## Sc3Zn3Cu5S10 (No. 63)
ML-r2SCAN shifted to the HSE06 gap results
direct absorption onset at α = 1 μm⁻¹: 2.4 eV

## LaCrO4Br (No. 14)
ML-r2SCAN shifted to the HSE06 gap results
direct absorption onset at α = 1 μm⁻¹: 2.6 eV

## NaLi2Ca9Fe3O18 (No. 167)
ML-r2SCAN+U shifted to the HSE06 gap results
direct absorption onset at α = 1 μm⁻¹: 1.9 eV

## Rb3IrF7 (No. 8)
ML-r2SCAN shifted to the HSE06 gap results
direct absorption onset at α = 1 μm⁻¹: 2.9 eV

## KCdInPb3F12 (P212121)
ML-r2SCAN shifted to the HSE06 gap results
direct absorption onset at α = 1 μm⁻¹: 5.8 eV

## Li2PaTaF12 (No. 57)
ML-r2SCAN shifted to the HSE06 gap results
direct absorption onset at α = 1 μm⁻¹: 6.8 eV

## HoBi2O4Br (P4/mmm)
ML-r2SCAN shifted to the HSE06 gap results
direct absorption onset at α = 1 μm⁻¹: 3.1 eV

## K2RbLaBr6 (No. 14)
ML-r2SCAN+rVV10 shifted to the HSE06 gap results
direct absorption onset at α = 1 μm⁻¹: 5.9 eV

## Rb2Ca2F9 (No. 84)
ML-r2SCAN shifted to the HSE06 gap results
direct absorption onset at α = 1 μm⁻¹: 3.2 eV

## trirubidium antimonide (No. 194)
ML-r2SCAN+rVV10 shifted to the HSE06 gap results
direct absorption onset at α = 1 μm⁻¹: 0.8 eV

## Ca2AlTaO6 (No. 12)
ML-r2SCAN shifted to the HSE06 gap results
direct absorption onset at α = 1 μm⁻¹: 5.9 eV

## KAlCr2O8 (C2/m)
ML-r2SCAN shifted to the HSE06 gap results
direct absorption onset at α = 1 μm⁻¹: 3.9 eV